At the ML-r2SCAN with HSE06 band edges level, B on C's site in C7H9ClN4O (P-1) (in the growth that favours it most) (remark: further charges may be stable) shows a midgap formation energy of 2.28 eV.
According to an ML model of the study of a defect (r2SCAN, against HSE06's band edges), interstitial Ni in TlAl7N8 (Cm) (remark: further charges may be stable) has a defect formation energy (DFE) with E_F at the center of the band gap, under defect-favoring growth conditions of 4.14 eV.
At the ML-r2SCAN with HSE06 band edges level, Cl_Se in orthorhombic Y2Ag2O2TeSe (C222, orthorhombic) (in the growth that favours it most) (remark: further charges may be stable) shows a midgap formation energy of 1.26 eV.
According to ML-r2SCAN+rVV10 with HSE06 band edges, F_O in monoclinic zirconium molybdenum oxide ZrMo2O8 (C2/m, monoclinic) (in the growth that favours it most) (remark: further charges may be stable) has a midgap formation energy of -0.27 eV.
According to ML-r2SCAN with HSE06 band edges, Zr_Sc in cubic yttrium scandium oxide Y3ScO6 (Ia-3, cubic) (in the growth that favours it most) (remark: further charges may be stable) has a midgap formation energy of -1.72 eV.
At the ML-r2SCAN+rVV10 with HSE06 band edges level, V_Li in orthorhombic potassium lithium niobium selenide KLi2NbSe4 (Ama2, orthorhombic) (in the growth that favours it most) (remark: further charges may be stable) shows a midgap formation energy of 0.41 eV.
According to an ML model of the study of a defect (r2SCAN, against HSE06's band edges), Ru_V in tetragonal yttrium vanadium oxide YVO4 (I4_1/a, tetragonal) (remark: further charges may be stable) has a defect formation energy (DFE) with E_F at the center of the band gap, under defect-favoring growth conditions of 0.86 eV.
At the ML model of the study of a defect (r2SCAN+rVV10, against HSE06's band edges, with one trapped carrier's self-interaction removed) level, F_S in triclinic K3Y3AgMg3CdAlSe5S7 (P1, triclinic) (remark: further charges may be stable) shows a defect formation energy (DFE) with E_F at the center of the band gap, under defect-favoring growth conditions of 1.64 eV.
At the ML-r2SCAN+rVV10 with HSE06 band edges level, Sc_Cu in tetragonal AgCuZnSnTe4 (I-4, tetragonal) (in the growth that favours it most) (remark: further charges may be stable) shows a midgap formation energy of 1.87 eV.
At the ML-r2SCAN+rVV10 with HSE06 band edges level, K_i in trigonal ordered K1.5Na1.5Bi (P-3m1, trigonal) (in the growth that favours it most) (remark: further charges may be stable) shows a midgap formation energy of 0.27 eV.
According to ML-r2SCAN with HSE06 band edges, S_Se in monoclinic Cu2HfTe2Se (C2/m, monoclinic) (in the growth that favours it most) (remark: further charges may be stable) has a midgap formation energy of 0.22 eV.
At the ML-r2SCAN with HSE06 band edges level, C_O in rhombohedral sodium lutetium oxide NaLuO2 (R-3m, rhombohedral) (in the growth that favours it most) (remark: further charges may be stable) shows a midgap formation energy of 4.35 eV.
At the ML-r2SCAN with HSE06 band edges level, F_Se in monoclinic Sr2Bi2O2Se3 (C2/m, monoclinic) (in the growth that favours it most) (remark: further charges may be stable) shows a midgap formation energy of 1.02 eV.
At the ML-r2SCAN with HSE06 band edges level, Al on Ti's site in YTiOF5 (I4mm) (in the growth that favours it most) (remark: further charges may be stable) shows a midgap formation energy of 0.71 eV.
At the ML-r2SCAN+rVV10 with HSE06 band edges level, P_S in rhombohedral CdScPS (R3m, rhombohedral) (in the growth that favours it most) (remark: further charges may be stable) shows a midgap formation energy of 0.14 eV.
According to ML-r2SCAN with HSE06 band edges, Pr_Mg in cubic potassium magnesium fluoride KMgF3 (Pm-3m, cubic) (in the growth that favours it most) (remark: further charges may be stable) has a midgap formation energy of -0.10 eV.
At the ML-r2SCAN with HSE06 band edges level, Fe_Hf in rhombohedral Sr7Hf(BSe3)6 (R-3, rhombohedral) (in the growth that favours it most) (remark: further charges may be stable) shows a midgap formation energy of 0.17 eV.
At the ML model of the study of a defect (r2SCAN, against HSE06's band edges) level, interstitial Zn in CaGeO3 (Pnma) (remark: further charges may be stable) shows a defect formation energy (DFE) with E_F at the center of the band gap, under defect-favoring growth conditions of 3.24 eV.
At the ML-r2SCAN+rVV10 with HSE06 band edges level, Cl_S in tetragonal GeS2 (I4_1/acd, tetragonal) (in the growth that favours it most) (remark: further charges may be stable) shows a midgap formation energy of 1.03 eV.
According to ML-r2SCAN with HSE06 band edges, Sb_Pb in rhombohedral K2Pb(SO4)2 (R-3m, rhombohedral) (in the growth that favours it most) (remark: further charges may be stable) has a midgap formation energy of 0.79 eV.
At the ML-r2SCAN with HSE06 band edges level, N on O's site in Sr5Mo2O7 (P-1) (in the growth that favours it most) (remark: further charges may be stable) shows a midgap formation energy of 0.59 eV.
According to ML-r2SCAN with HSE06 band edges, Zr_Si in monoclinic PtSi2As4 (P2/m, monoclinic) (in the growth that favours it most) (remark: further charges may be stable) has a midgap formation energy of 2.15 eV.
At the ML-r2SCAN+rVV10 with HSE06 band edges level, V_As in monoclinic BaSr3As2Se (C2, monoclinic) (in the growth that favours it most) (remark: further charges may be stable) shows a midgap formation energy of 0.33 eV.
At the ML-r2SCAN with HSE06 band edges level, Mo_Ag in monoclinic silver gallium telluride AgGaTe2 (P2_1/c, monoclinic) (in the growth that favours it most) (remark: further charges may be stable) shows a midgap formation energy of 2.69 eV.